Task: estimate the ML-r²SCAN+rVV10 result for PbCd2SeS4 (P6_3, #173).
Answer: T_D 185 K

Task: estimate the ML-r²SCAN result for InY3O (Cmcm, #63).
Answer: T_D 343 K